non-crystalline silicon yttrium strontium boron oxynitride (Y/(Si+Y+Sr+B) = 0.29, Sr/(Si+Y+Sr+B) = 0.12, B/(Si+Y+Sr+B) = 0.04, N/(N+O) = 0.58) by ML-r²SCAN+rVV10 (remark: a learned potential made the glass) -> mass density 3.8 g cm⁻³
SrHf0.5Sn0.5O3/LaGa0.25Sc0.75O3 on Ba0.5Sr0.5Zr0.25Hf0.75O3(001) by an ML model of a dielectric-dependent hybrid + spin-orbit coupling (remark: this method failed a lab check) -> CBM of LaGa0.25Sc0.75O3 relative to SrHf0.5Sn0.5O3 0.2 eV
Cd0.4375Mg0.5625Se/CdTe, coherently strained to (001)-oriented ZnTe by ML-HSE06 + spin-orbit coupling (remark: this method failed a lab check) -> CBM of CdTe relative to Cd0.4375Mg0.5625Se 0.1 eV
RbBeAl6Co2O15 (P-1) by ML-r²SCAN+U -> bulk modulus B 95 GPa